Q: What does an ML model of the study of adsorption in HSE06 (starting from r²SCAN+rVV10's structures) give for the (170) HoCoAl2 surface (space group Cmcm, no. 63)?
A: The adsorption energy of S by HSE06 is -2.96 eV.

Task: estimate the ML-r²SCAN with HSE06 band edges result for the point defect H_i in H6C9O (space group R3, no. 146) (remark: further charges may be stable).
Answer: transition level above valence band (+1/0) 1.57 eV

Task: estimate the ML-r²SCAN+rVV10 result for Ba5Mg2Zn3As5F5 (space group P-1, no. 2).
Answer: mean lattice thermal conductivity with one isotope of each element at 300 K by the Boltzmann equation in r2SCAN 2.45 W/(m K)

Q: What does ML-r2SCAN meta-GGA give for a dilute Cu impurity in face-centered cubic elemental magnesium?
A: The heat of solution from its element is 0.32 eV.